{"compound": "CaSr2V2O8", "space_group": "R-3m, rhombohedral", "method": "ML-r2SCAN", "electron band mass [m₀]": 2.5}
{"compound": "MgIr2C2", "space_group": "Pbcn", "method": "ML-PBEsol", "bulk modulus B_0 [GPa]": 227}
{"compound": "Ta3Ti3Mo4C4", "space_group": "Cm, monoclinic", "method": "ML-r2SCAN", "E_form [eV/atom]": -0.5}
{"compound": "PbHfO3/CaSnO3 heterostructure on a (001) K0.5Na0.5Nb0.5Sb0.5O3 substrate", "method": "an ML model of a dielectric-dependent hybrid + spin-orbit coupling", "remark": "this method failed a lab check", "valence-band edge of PbHfO3 above that of CaSnO3 [eV]": 1.6}
{"compound": "SrY6Te8", "space_group": "Fm-3m, cubic", "method": "ML-r2SCAN+rVV10", "plasma frequency [eV]": 3.9}
{"compound": "NaTlV4O11", "space_group": "C2, monoclinic", "method": "ML-HSE06", "low-frequency dielectric constant": 12}
{"compound": "Ni2Zn3Te3O16", "space_group": "Cm", "method": "ML-r2SCAN+U", "hole effective mass [m₀]": 5}
{"compound": "Ba3Sr6U2Ag6Bi2", "space_group": "P-62m", "method": "ML-r2SCAN+rVV10", "plasma frequency [eV]": 1.4}
{"compound": "MnCo2Zn5 (10-14)", "space_group": "R-3m, rhombohedral", "method": "ML-r2SCAN", "work function Φ [eV]": 4.3}
{"compound": "Nb3Ga2Hg4B (10-11)", "space_group": "P6/mmm, hexagonal", "method": "ML-r2SCAN", "work function Φ [eV]": 4.4}
{"compound": "Li8YMg48Sc7O64 (0 0 1)", "space_group": "I4/mmm, tetragonal", "system": "from the bulk band edges", "method": "ML-HSE06", "IP [eV]": 5.7}
{"compound": "CdS/In0.4375Al0.5625As heterostructure on a (001) GaAs substrate", "method": "ML-HSE06 + spin-orbit coupling", "remark": "this method failed a lab check", "valence-band edge of CdS above that of In0.4375Al0.5625As [eV]": -1.2}
{"compound": "R-3m Bi2Te3(0001) on Fm-3m Na2O(110)", "method": "ML-r2SCAN+rVV10", "remark": "this method failed a lab check", "work per unit area to separate the interface into two free surfaces [J/m2]": 0.4}
{"compound": "β-AlGaO3/β-Al0.5In0.25Ga1.25O3 on β-Al0.75In0.25GaO3(−201)", "method": "an ML model of a dielectric-dependent hybrid + spin-orbit coupling", "remark": "this method failed a lab check", "conduction-band edge of β-Al0.5In0.25Ga1.25O3 above that of β-AlGaO3 [eV]": -0.5}
{"compound": "Al2O3/Ba3W interface", "method": "ML-r2SCAN", "remark": "a learned potential made the glass", "unrelaxed work of separation [J/m2]": 2.4}
{"compound": "Nb4Ge8Ir9Pt3", "space_group": "P-6m2, hexagonal", "method": "ML-r2SCAN, quasi-harmonic to first order", "direction-averaged linear expansion coefficient α_L(300 K) computed with the r2SCAN functional [ppm/K]": 8}